Learned estimates of DFT results for materials that may not exist (not simulated directly)

* amorphous Zn$_{0.94}$In$_{0.06}$O$_{1.03}$: ML-r2SCAN (remark: a learned potential made the glass) static dielectric constant 12
* LaPdHg (space group P-62m), neutral La vacancy, La-rich: ML-r2SCAN formation energy 3.1 eV
* hexagonal AlN (11-20)/orthorhombic PtGe$_{2}$ (110) interface: ML-r²SCAN+rVV10 (remark: this method failed a lab check) work of separation (WoS) 1.4 J m⁻²
* Al$_{8}$S$_{9}$ (space group R-3m, no. 166), temperature: 300 K: ML-r²SCAN+rVV10 lattice thermal conductivity κ$_{l}$ in the absence of isotopic disorder 7 W m-1 K-1
* Sc14HfTi (space group R-3m): ML-r2SCAN G 33 GPa
* Ta (space group Im-3m), dilute Au solute: ML-r2SCAN solution energy relative to the elemental solute -0.4 eV
* SnTaGe₂O₈ (space group P3̄m1): ML-r²SCAN+U bulk elastic modulus 121 GPa
* AgInO(SeO$_{4}$) (space group C2/c, no. 15): ML-r²SCANh high-frequency dielectric constant 3.5
* Sr$_{2}$AlGeN (space group P2$_{1}$/m, no. 11), O dopant on a N site (ON), under the most favorable growth conditions for the defect: ML-r²SCAN+rVV10 with HSE06 band edges (remark: further charges may be stable) defect formation enthalpy with the Fermi energy at midgap 0.4 eV
* MnCrSe2 (space group C2/m), F on Se's site: ML-HSE06 (remark: further charges may be stable) donor level (0/+) above E$_{v}$ 1.1 eV
* TaN-terminated TaN (11−21) (ε-TaN type)/K (110) interface: ML-r²SCAN+rVV10 (remark: this method failed a lab check) interfacial cleavage energy 0.9 J m⁻²
* (La,V)O$_{x}$-inserted amorphous SiO$_{2}$/HfO$_{2}$ (inserted cations: 50% La, 50% V): ML-r2SCAN (remark: a learned potential made the glass; this method failed a lab check; the HfO2 is largely crystalline) threshold-voltage change (ΔV$_{TH}$) -0.39 V